Estimated by a model fitted to DFT

Within ML-r2SCAN, Cd migration by the interstitial mechanism in C (Fd-3m) (diamond-cubic, charge 0) is found to have a migration enthalpy of 3.6 eV.

Within ML-estimated HSE06, the nearest-neighbour configuration of one Fe atom in place of a host Ga atom and substitutional Ba on the Ga site in zinc-blende GaAs (F-43m) is found to have a binding energy (positive if they attract) (between neutral defects) of 0.38 eV.

Within ML-predicted HSE06, a Ca atom occupying a C site paired with F replacing a C atom in 4H-SiC is found to have a reaction energy gain for Ca_C(0) + F_C(+1) → Ca_C–F_C(+1) of 2.87 eV.

Diffusing Zr interstitials [+4] in GaN (wurtzite) was studied in ML-r2SCAN, where its migration barrier equals 1.69 eV.

The P_O-W_Zr complex in monoclinic ZrO2 (P21/c) was studied in ML-estimated HSE06, where its binding energy associated with P_O(+6) + W_Zr(+2) → P_O–W_Zr(+8) equals -1.42 eV.

Within estimated HSE06, Li occupying one Zn site and C on the O sublattice on neighbouring sites in wurtzite ZnO is found to have a binding energy (attraction positive) for C_O(+4) + Li_Zn(0) + h⁺ → C_O–Li_Zn(+5) of 4.02 eV.

Within ML-predicted HSE06, the V_Hf defect as a nearest neighbour of Cr at an interstitial site in baddeleyite-type HfO2 is found to have a binding energy (positive if they attract) (v_Hf(0) + Cr_i(+3) → v_Hf–Cr_i(+3)) of 3.09 eV.

A complex of one As atom in place of a host Ga atom and Al substituting for Zn at nearest-neighbour separation in InGaZnO4 (P2/m) (an ordered alloy) was studied in estimated HSE06 (remark: shallow levels aren't counted), where its transition level above valence band (+3/+1) equals 2.35 eV.